Estimates for ideal, clean interfaces

Formula & Functional & Work of separation W_sep [J/m2] \\
\hline
ZrGe₂(010)/Y₄C₅(100) & surrogate r2SCAN+rVV10 & 2.03 \\